Note: every value here is a machine-learned estimate of the named method's result; none was calculated or measured. Some random noise has been added.

Applied to Ni at an interstitial site sitting between the Cu (fcc) film and the Si(001) surface (remark: an idealized interface), surrogate r2SCAN gives the segregation energy (minimum dopant energy over interface sites minus its energy within the semiconductor) as about -0.78 eV.
The surrogate r2SCAN data give the segregation energy (negative when the best interface site is more stable than a site inside the semiconductor) for Sc at an interstitial site at the amorphous Al2Ti2O7/Si(001) interface (remark: an idealized interface; a learned potential made the glass) as -2.56 eV.
The predicted segregation energy per atom (most stable interface position minus a position inside the semiconductor) for an extra Mo atom between lattice sites placed at the Hf3Ge2-on-Ge(110) interface (remark: an idealized interface), using surrogate r2SCAN, is about -3.2 eV.
Surrogate r2SCAN | S substituting for Si at the interface of Si(001) with an overlayer of PtGe2 (remark: an idealized interface) | dopant segregation energy (positive if the dopant prefers the semiconductor interior to every interface site) | -2.6 eV
Within the surrogate r2SCAN approximation, the best-site segregation energy for an extra Al atom between lattice sites at the interface that Si(001) forms with V3Ge (remark: an idealized interface) takes the value -1.3 eV.
[surrogate r2SCAN] The dopant segregation energy for an interstitial Al atom at the Ti3Au (relaxed from COD 1510314)/Ge(110) interface (remark: an idealized interface) is -2.9 eV.
Our surrogate r2SCAN estimate of the interfacial segregation energy (energy at the preferred interface site, taking the semiconductor interior as zero) for substitutional Ge at the junction of V3B2 and Si(001) (remark: an idealized interface) is about -0.2 eV.
For the ScRh3 (relaxed from COD 2310176)/Si(001) interface with a single Cr interstitial (remark: an idealized interface), the segregation energy (minimum dopant energy over interface sites minus its energy within the semiconductor) expected from surrogate r2SCAN is -1.1 eV.
The surrogate r2SCAN segregation energy for an interstitial Fe atom at the plane of contact between HfN and Si(110) (remark: an idealized interface) is -1.4 eV.
Applied to the Ru_i defect at the plane of contact between Pt2Sn3 (relaxed from COD 1522860) and Si(111) (remark: an idealized interface), surrogate r2SCAN gives the segregation energy as -1.59 eV.
Our surrogate r2SCAN estimate of the segregation energy for a single Sn atom replacing Ge at the interface of VIr3 on Ge(001) (remark: an idealized interface) is -0.6 eV.
The short answer is that the surrogate r2SCAN segregation energy per dopant atom for an extra B atom between lattice sites at the junction of Sn and Si(110) (remark: an idealized interface) is -2.3 eV.
With exchange and correlation described by surrogate r2SCAN, the dopant segregation energy for a single Bi atom replacing Ge at the interface of Ni3Ge on Ge(111) (remark: an idealized interface) is about -1.3 eV.
Note that the surrogate r2SCAN segregation energy (negative when the best interface site is more stable than a site inside the semiconductor) for one Sc atom in an interstitial position in the interfacial region of Gd5Si3 (relaxed from COD 1533596)/Ge(111) (remark: an idealized interface) is -2.8 eV.
